* MgCdSn2As4 (space group I-4), In-on-Cd substitution (In(Cd)), optimal growth conditions for forming the defect: ML-r2SCAN+rVV10 with HSE06 band edges (remark: further charges may be stable) formation energy in the 0 charge state with the Fermi level at the valence band maximum 0.3 eV
* Cd5Te4Se (space group Immm): ML-r2SCAN+rVV10 vibrational energy at 0 K 16 meV atom⁻¹